Surrogate-model predictions

Q: What does ML-HSE06 give for Ag on Zn's site next to Be on Zn's site in wurtzite ZnO (remark: shallow levels aren't counted)?
A: The charge transition level (0/-1) below the conduction band minimum is 1.27 eV.